Cd3Se4S2O15 in Cmcm, orthorhombic, lithium at the cadmium position
functional: ML-HSE06
remark: further charges may be stable
transition level above valence band (0/-1): 0.58 eV

Ga4SiO8 in C2/m, monoclinic, aluminum at the silicon position
functional: ML-r²SCAN with HSE06 band edges
remark: further charges may be stable
transition level above valence band (0/-1): 1.27 eV

Be2SrN2 in I4/mcm, tetragonal, carbon at the nitrogen position
functional: ML-r²SCAN with HSE06 band edges
remark: further charges may be stable
transition level above valence band (0/-1): 1.89 eV

Ba2BN2F in Pnma, Si on N's site
functional: ML-DD-RSH-CAM
remark: further charges may be stable
transition level above valence band (0/-1): 2.62 eV

tungsten trioxide (WO3) in P2_1/c, monoclinic, niobium at the tungsten position
functional: ML-HSE06
remark: further charges may be stable
transition level above valence band (0/-1): 0.78 eV

stannite CoCu2GeSe4, arsenic at the selenium position
functional: ML-DD-RSH-CAM
remark: further charges may be stable
transition level above valence band (0/-1): 0.60 eV

t-zirconia, aluminum at the zirconium position
functional: ML-r²SCAN with HSE06 band edges
remark: further charges may be stable
transition level above valence band (0/-1): 1.17 eV

TiCu2Se3 in Cc, monoclinic, copper monovacancy
functional: ML-r²SCAN with HSE06 band edges
remark: further charges may be stable
transition level above valence band (0/-1): 0.02 eV